Learned estimates of DFT results for known or invented materials (not first-principles results):

ML-DFT (r2SCAN) run on CoInGaSn [F4̄3m, #216] finished: interband ε2 (2 eV) = 32.7